Machine-learning estimates for possibly hypothetical materials:

ML-r²SCAN+rVV10 predicts that Sc6In2O (space group Fm-3m) has a G of 45.5 GPa.
ML-DFT (r2SCAN) gives Ti4AuGa (space group No. 65) a G of 57 GPa.
ML-DFT (r2SCAN) predicts that HfRuGeO6 (space group No. 14) has a G of 106 GPa.
ML-DFT (r2SCAN) predicts that Ta2ReFeAu2 (space group C2/m) has a G of 68 GPa.
ML-r²SCAN+rVV10 predicts that Cd16PdTe16 (space group No. 217) has a G of 12.9 GPa.
ML-DFT (r2SCAN) predicts that BaRhZn2Au (space group P4/mmm) has a G of 25.9 GPa.
ML-DFT (r2SCAN) predicts that Mg3HgS4 (space group No. 121) has a G of 19.7 GPa.
ML-DFT (r2SCAN) gives YTi3Se6 (space group No. 2) a G of 34.2 GPa.